ML estimates for real and hypothetical materials

When the interface of Hg0.1875Zn0.8125Se with Si0.375Ge0.5625Sn0.0625 on GaAs(001) is calculated with ML-HSE06 with spin–orbit coupling (remark: this method failed a lab check), the CBM of the second layer relative to the first layer is 0.24 eV. When the interface of In0.125Ga0.875As with GaAs0.5P0.5 on GaAs(001) is calculated with ML-HSE06 with spin–orbit coupling (remark: this method failed a lab check), the CBM of the second layer relative to the first layer is 0.42 eV. We ran ML-HSE06 with spin–orbit coupling on In0.625Al0.375As0.75P0.25/Hg0.3125Zn0.5625Cd0.125S0.125Se0.875 on InP(110) (remark: this method failed a lab check) and found that its CBM of the second layer relative to the first layer is -0.58 eV. We ran ML-HSE06 with spin–orbit coupling on the interface of GaAs with In0.375Ga0.625As on InP(110) (remark: this method failed a lab check) and found that its CBM of the second layer relative to the first layer is -0.06 eV.